# Machine-learning estimates for materials that may not exist

Calculations on Ta4Ni3 (#191) with ML-DFT (r2SCAN) yield a Drude plasma frequency of 4.4 eV.

With ML-r2SCAN+rVV10, we obtain for V3Cr2IrS5O4 (#123) an estimated VBM–CBM gap of 0.0 eV.

Calculations on AlZn2F8 (#12) with ML-DFT (r2SCAN) (remark: without LO-TO splitting) yield a highest Γ-point phonon frequency of 625 cm⁻¹.

With ML-r2SCAN+rVV10 with HSE06 band edges, we obtain for the Na(110)/olivine-structured BeAl2O4(100) interface a Schottky barrier Φn of 3.9 eV.

With ML-DFT (r2SCAN), we obtain for Al6Zn6Ga4Cu5Ir (#156) a Drude plasma frequency of 5.6 eV.

Calculations on the (201) surface of ScTi3O4 (Cmmm) with ML-DFT (r2SCAN) yield a surface energy σ of 1.1 J/m².

With ML-DFT (r2SCAN), we obtain for Ba8AuGa2 (#12) an electrical resistivity at 300 K of 201 μΩ cm.

With ML-hybrid DFT (HSE06), we obtain for N (111) (#227) (from the bulk band edges) an E_vac − E_VBM of 9.8 eV.

Calculations on VNiRu2 (#225) with ML-DFT (r2SCAN) yield a Drude plasma frequency of 5.2 eV.

With ML-DFT (r2SCAN), we obtain for ordered Sn0.5Ge0.5F2 (#64) an effective mass (holes) of 3.0 m₀.

With ML-r2SCAN+rVV10, we obtain for the CuZn(110)/TiSi2(010) (C49 type) interface (remark: this method failed a lab check) an ideal work of separation of 2.6 J/m².

Calculations on Ti8CuSn2 (#12) with ML-DFT (r2SCAN) yield a mean linear CTE at 300 K of 10 ppm/°C.

With ML-r2SCAN+rVV10, we obtain for CdInICl2 (#11) an effective mass of electrons of 0.7 m₀.

With ML-r2SCAN+rVV10, we obtain for bilayer P (remark: this method failed a lab check) a W_sep of 0.37 J/m².

With ML-r2SCAN+rVV10, we obtain for LiBe4P3 (#140) a compression modulus of 81 GPa.

Calculations on PtTi35N36 (P4/mmm) with ML-DFT (r2SCAN) yield an electrical resistivity at 300 K of 44 μΩ cm.

Calculations on GaSiS in bilayer form with ML-r2SCAN+rVV10 (remark: this method failed a lab check) yield a W_sep of 0.25 J/m².

Calculations on a neutral vacant Ir site (Va_Ir) in IrGaAl4 (#141) (Ir-rich) with ML-DFT (r2SCAN) yield a formation energy E_f of 4.4 eV.

Calculations on KZn2GaS4 (#82) with ML-DFT (r2SCAN) yield an estimated VBM–CBM gap of 2.6 eV.

With ML-r2SCAN+rVV10, we obtain for C22H16N2Te (#1) an effective mass of electrons of 5 m₀.

Calculations on KBa3Ce3PaAs8 (R-3m) (temperature: 300) with ML-DFT (r2SCAN) yield an isotropic average of the lattice thermal conductivity tensor at 300 K without isotopic disorder (phonon Boltzmann equation, r2SCAN meta-GGA) of 4 W/m·K.

With ML-DFT (r2SCAN), we obtain for Y15ZnGe2Ru2Rh4 (211) (#229) an E_vac − EF of 3.0 eV.

Calculations on AgRhPtAl (#166) with ML-DFT (r2SCAN) yield a compression modulus of 179 GPa.

With ML-r2SCAN with HSE06's shift, we obtain for amorphous 69TiO2·31ZrO2 (remark: a learned potential made the glass; this method failed a lab check) an estimated optical band gap (Tauc) of 4.1 eV.